ML estimates

yttrium rhodium gallium boride (YRh₂Ga₂B) [P4/mmm, No. 123] | ML-r2SCAN meta-GGA | density 7.96 g/cm^3
Ca₂Mg₂NiB₄Pd₃Pt₁₂ [Pm, No. 6] | ML-r2SCAN meta-GGA | transverse sound velocity 2.16 km/s
HfF4 [R3m] | ML-r2SCAN shifted to the HSE06 gap | theoretical maximum power conversion efficiency of a 0.5 μm thick solar cell from direct absorption 0.1 %
Ge3O3N2 [Cmc21] | ML-r2SCAN meta-GGA | Debye temperature (ΘD) 501 K
CuLiFeF6 [P-31c], at 300 K | ML-r2SCAN+U | lattice heat conductivity 3.13 W/(m K)
CaCu5Ga7 [Imm2] | ML-r2SCAN meta-GGA | CIELAB lightness L* 87.1
Li2Zr3TeF18 [P-31m] | ML-r2SCAN shifted to the HSE06 gap | absorption threshold for vertical transitions at α = 1 μm⁻¹ 5.81 eV
Ni₂Sr₂O₂TeS [P3m1, No. 156], absolute temperature 300 K | ML-r2SCAN meta-GGA | lattice heat conductivity 3.8 W/(m K)
K₃H₁₅Se₄S₂N₆O₁₈ [P2₁2₁2₁, No. 19] | ML-r2SCAN+rVV10 | estimated Eg (direct) 4.39 eV
amorphous Al₄₃B₂₅C₃₂ (density 2.331 g/cm³) | ML-r2SCAN with HSE06's shift (remark: a learned potential made the glass; this method failed a lab check) | n at 633 nm 2.99
NaWN2 [R-3m] | ML-r2SCAN meta-GGA | imaginary part of the interband dielectric function at 1.25 eV 1.43
InZn₂SbN₄ [I4̄2m, No. 121] | ML-r2SCAN+rVV10 | magnetization M 0.000 μB per atom
Mn-Ru-Cu compound Mn₄RuCu₃ [I4/mmm, No. 139] | ML-r2SCAN meta-GGA | minimum unscreened plasma frequency 2.46 eV
SnBa₂O₂Se₂ [P2₁/m, No. 11] | ML-r2SCAN+rVV10 | valence-band density-of-states effective mass 1.96 mₑ
Sn-Hf-Rh-In compound SnHfRhIn [P4mm, No. 99] | ML-r2SCAN meta-GGA | reflectance at 550 nm 55.7 %
C₃₄H₃₂Cl₄CuSi₆O₂ [P1̄, No. 2] | ML-r2SCAN+rVV10 | cohesive energy (E_coh) 5.12 eV per atom